Estimates, from a fitted model

Table. ML-estimated E_g [electron volts].
Ba0.75Sr0.25Si2: 1.2
CuAl0.32In0.68Se2: 1.4
CuSe3SnTm: 1.1
Fe0.04Se2Tb0.96Tl: 1.3
Na2.7Cs0.3ZnB5O10: 3.4
Ca0.532Hg0.418Ba2CuO4.007: 1.5
Bi2S0.1Se2.9: 0.50
Pr2TeS2: 2.2